According to ML-r2SCAN with HSE06 band edges, the O self-interstitial in monoclinic TiO2 in C2/c (at the allowed chemical potentials that minimize its formation energy) (remark: further charges may be stable) has a formation energy with Fermi level at valence band top (charge +1) of 0.98 eV. According to ML-r2SCAN with HSE06 band edges, a Bi-on-P substitution in cubic Na8SnP4 in Fd-3m (at the allowed chemical potentials that minimize its formation energy) (remark: further charges may be stable) has a formation energy with Fermi level at valence band top (charge +1) of 0.15 eV.